Predictions of a model fitted to DFT for materials that may not exist (not first-principles results).

According to ML-r²SCAN, OHf3C4 [Pm-3m] has a bulk resistivity at room temperature of 20.8 uOhm cm.

At the ML-r2SCAN+rVV10 with HSE06 band edges level, Pmmn Cu3Sn(100) on Pbca HfO2(010) (remark: this method failed a lab check) shows an Ec − EF at the interface of 1.81 eV.

According to ML-r2SCAN+rVV10, the (110) face of SiSe [Fm3̄m, cubic] has a surface energy γ of 0.27 J/m².

According to ML-r²SCAN, Ca₂Ga₂SeS₄ [I222, orthorhombic] has an electron band mass of 0.36 m0.

According to an ML model of a learned potential, amorphous S₀.₃₆Ge₀.₃₂Ga₀.₁₉Si₀.₁₃ has a density ρ of 3.64 g/cc.

At the ML-r2SCAN+rVV10 level, amorphous In₀.₈₃Ti₀.₁₁Zr₀.₀₆O₁.₅₈ (remark: a learned potential made the glass) shows an elastic modulus of 110 GPa.

According to ML-r²SCAN, the (001) surface of La2O2Te [I4/mmm] has an IP of 6.11 eV.

At the ML-r2SCAN+rVV10 level, SnMnOF₂ [C2/m, monoclinic] (remark: without LO-TO splitting) shows a top zone-centre optical mode of 552 cm-1.

According to ML-HSE, Cu₃W₂O₉ [P2₁/m, monoclinic] has a high-frequency dielectric constant of 3.52.

At the ML-r2SCAN+rVV10 level, the neutral selenium vacancy in ZnInPSe [R3m, rhombohedral] (selenium chemical potential at its upper limit) shows an energy of formation of 3.32 eV.

According to ML-r²SCAN, the (101) face of Sc₄Pt₂Zn [P4/mmm, tetragonal] has a WF of 3.29 eV.

At the ML-r²SCAN level, the neutral oxygen vacancy in Ca₅Ge₃O₁₁ [P1̄, triclinic] (oxygen chemical potential at its upper limit) shows an energy of formation of 3.36 eV.

At the ML-r2SCAN+rVV10 level, the (001) face of AgBSe₂ [I4̄2d, tetragonal] shows a surface energy γ of 0.52 J/m².

According to ML-HSE06 with spin–orbit coupling, the HgₓZn₁₋ₓSe (x = 0.5)/CdSe heterojunction on GaSb(001) (remark: this method failed a lab check) has a conduction band offset of CdSe with respect to Hg₀.₅Zn₀.₅Se of 0.40 eV.

According to ML-r2SCAN+U, YMnW2O8 [P-1] has a predicted E_gap of 1.19 eV.

At the ML-r2SCAN+rVV10 with HSE06 band edges level, the trigonal Tm₂O₂S(0001)/orthorhombic Ba₂ZnSb₂(010) heterointerface (remark: 4f levels left out) shows a valence band offset of Tm₂O₂S with respect to Ba₂ZnSb₂ of -2.73 eV.